Surrogate-model predictions

crystal  symmetry  system  method  remark  result
ferroelectric orthorhombic hafnium oxide  -  Ni interstitial adjacent to the Fe interstitial (Ni(i)–Fe(i))  ML-estimated HSE06 hybrid DFT  shallow levels aren't counted  ε(+4/+3) − Ev 2.06 eV
c-boron arsenide  -  K substituting for B adjacent to Cl substituting for As (K(B)–Cl(As))  ML-predicted HSE06 hybrid DFT  shallow levels aren't counted  ε(-1/-2) − Ev 1.83 eV
corundum (alumina)  -  K substituting for Al adjacent to Ge substituting for Al (K(Al)–Ge(Al))  ML-estimated HSE06 hybrid DFT  shallow levels aren't counted  ε(0/-1) − Ev 1.56 eV
quartz-type germanium dioxide  -  N interstitial adjacent to Mg substituting for Ge (N(i)–Mg(Ge))  ML-predicted HSE06 hybrid DFT  shallow levels aren't counted  ε(+1/0) − Ev 2.09 eV
rutile TiO2  P42/mnm  Y on Ti's site next to interstitial Cu  surrogate HSE06 hybrid DFT  shallow levels aren't counted  ε(+3/+2) − Ev 0.22 eV
GaN (gallium nitride)  -  C interstitial adjacent to In substituting for Ga (C(i)–In(Ga))  estimated HSE06 hybrid DFT  shallow levels aren't counted  ε(0/-1) − Ev 2.95 eV
ordered Hf0.5Zr0.5O2  #7  Zr-site vacancy adjacent to P substituting for Zr (V(Zr)–P(Zr)), ordered alloy phase  ML-estimated HSE06 hybrid DFT  shallow levels aren't counted  ε(0/-1) − Ev 1.65 eV
monoclinic ZrO2  P21/c  Be on Zr's site next to Na on Zr's site  estimated HSE06 hybrid DFT  shallow levels aren't counted  ε(-3/-5) − Ev 2.44 eV